Estimates for ideal, clean interfaces

ML-predicted r2SCAN+rVV10 predicts that Fd-3m LiGa(110) on Fd-3m LaNi2(110) has a work per unit area to separate the interface into two free surfaces of 2.18 J/m².
ML-predicted r2SCAN+rVV10 gives the tin(100)–tantalum disilicide (0001) (C40 structure) interface (remark: this method has passed no lab check, and failed one on pairs that react) a reversible work per unit area to separate the interface into two free surfaces of 1.84 J/m².
ML-predicted r2SCAN+rVV10 predicts that cubic carbon(100) deposited on tetragonal terbium oxytelluride (103) has a work per unit area to separate the interface into two free surfaces of 1.83 J/m².
ML-predicted r2SCAN+rVV10 gives hexagonal BaAgSb(10-10) deposited on cubic potassium zinc fluoride (100) a work per unit area to separate the interface into two free surfaces of 0.8 J/m².
ML-predicted r2SCAN+rVV10 gives cubic indium monotelluride (100) deposited on cubic copper(I) iodide (110) (remark: this method failed a lab check: work of separation) a work per unit area to separate the interface into two free surfaces of 0.33 J/m².
ML-predicted r2SCAN+rVV10 gives orthorhombic Pd3Te2(021) deposited on cubic V3Ge(111) a work per unit area to separate the interface into two free surfaces of 3.6 J/m².
ML-predicted r2SCAN+rVV10 predicts that cubic tantalum nitride (100) deposited on tetragonal tungsten monoboride (112) has a work per unit area to separate the interface into two free surfaces of 3.63 J/m².
ML-predicted r2SCAN+rVV10 predicts that trigonal lithium hexafluorozirconate (10-10) deposited on trigonal aluminum arsenate (10-12) has a work per unit area to separate the interface into two free surfaces of 0.63 J/m².
ML-predicted r2SCAN+rVV10 predicts that cubic niobium-tin(100) deposited on orthorhombic SrNbO3(101) has a work per unit area to separate the interface into two free surfaces of 2.54 J/m².
ML-predicted r2SCAN+rVV10 predicts that tetragonal Mn2Au(001) deposited on cubic sodium bromide (100) (remark: this method failed a lab check: work of separation) has a work per unit area to separate the interface into two free surfaces of 0.46 J/m².
ML-predicted r2SCAN+rVV10 predicts that Rh(001) on Ga2O3(0001) (corundum structure) (remark: this method failed a lab check: a work of adhesion's change between two substrates) has a reversible work per unit area to separate the interface into two free surfaces of 1.54 J/m².
ML-predicted r2SCAN+rVV10 gives tetragonal titanium aluminide (101) deposited on hexagonal molybdenum phosphide (10-11) a work per unit area to separate the interface into two free surfaces of 3.92 J/m².
ML-predicted r2SCAN+rVV10 predicts that cubic FeNi3(100) deposited on cubic hafnium carbide (100) has a work per unit area to separate the interface into two free surfaces of 3.04 J/m².
ML-predicted r2SCAN+rVV10 gives the calcium(001)–lithium niobate (11−20) (lithium niobate structure) interface (remark: this method failed a lab check: a work of adhesion's change between two substrates) a reversible work per unit area to separate the interface into two free surfaces of 1.72 J/m².
ML-predicted r2SCAN+rVV10 predicts that orthorhombic Zr2Se(100) deposited on tetragonal VNi3(101) has a work per unit area to separate the interface into two free surfaces of 3.29 J/m².
ML-predicted r2SCAN+rVV10 predicts that P-6m2 WN(10-10) on Cmc21 SrBi2Ta2O9(100) (remark: this method failed a lab check: work of separation) has a work per unit area to separate the interface into two free surfaces of 0.99 J/m².
ML-predicted r2SCAN+rVV10 predicts that hexagonal aluminum nitride (11-20) deposited on monoclinic indium niobate (010) has a work per unit area to separate the interface into two free surfaces of 2.82 J/m².
ML-predicted r2SCAN+rVV10 gives cubic praseodymium dihydride (110) deposited on cubic PaAs(100) a work per unit area to separate the interface into two free surfaces of 1.45 J/m².
ML-predicted r2SCAN+rVV10 gives cubic trinickel silicide (100) deposited on cubic YZn(100) a work per unit area to separate the interface into two free surfaces of 4.36 J/m².
ML-predicted r2SCAN+rVV10 gives cubic FeNi3(100) deposited on tetragonal lanthanum oxychloride (001) (remark: this method failed a lab check: work of separation) a work per unit area to separate the interface into two free surfaces of 0.82 J/m².
ML-predicted r2SCAN+rVV10 gives cubic platinum(110) deposited on cubic magnesium germanide (110) (remark: this method failed a lab check: work of separation) a work per unit area to separate the interface into two free surfaces of 3.82 J/m².
ML-predicted r2SCAN+rVV10 gives cubic calcium(111) deposited on cubic lithium telluride (111) (remark: this method failed a lab check: work of separation) a work per unit area to separate the interface into two free surfaces of 0.56 J/m².
ML-predicted r2SCAN+rVV10 predicts that Im-3m K(100) on P63/mmc Ti(10-11) has a work per unit area to separate the interface into two free surfaces of 0.85 J/m².
ML-predicted r2SCAN+rVV10 gives titanium disilicide (010) (Cmcm) deposited on cubic iron(110) a work per unit area to separate the interface into two free surfaces of 4.55 J/m².
ML-predicted r2SCAN+rVV10 predicts that cubic CoGa(110) deposited on cubic palladium diantimonide (110) has a work per unit area to separate the interface into two free surfaces of 1.96 J/m².
ML-predicted r2SCAN+rVV10 gives R3m GeTe(11-20) on R-3m NaInS2(10-11) a work per unit area to separate the interface into two free surfaces of 0.41 J/m².
ML-predicted r2SCAN+rVV10 gives Cmcm CrB(021) on Pm-3m BaNbO3(111) a work per unit area to separate the interface into two free surfaces of 4.16 J/m².
ML-predicted r2SCAN+rVV10 gives Pbca HfO2(001) on Fm-3m LiF(100) a work per unit area to separate the interface into two free surfaces of 0.76 J/m².
ML-predicted r2SCAN+rVV10 predicts that Cmcm ZrSi2(021) on P63/mmc Dy(10-11) has a work per unit area to separate the interface into two free surfaces of 2.87 J/m².
ML-predicted r2SCAN+rVV10 predicts that the tungsten(110)–tantalum(V) nitride (110) (pseudobrookite structure) interface (remark: this method failed its lab check) has a reversible work per unit area to separate the interface into two free surfaces of 2.79 J/m².
ML-predicted r2SCAN+rVV10 predicts that cubic MgAg(100) deposited on tetragonal KInTe2(211) (remark: this method failed a lab check: work of separation) has a work per unit area to separate the interface into two free surfaces of 0.84 J/m².
ML-predicted r2SCAN+rVV10 gives cubic YMg(110) deposited on cubic nickel(111) a work per unit area to separate the interface into two free surfaces of 3.63 J/m².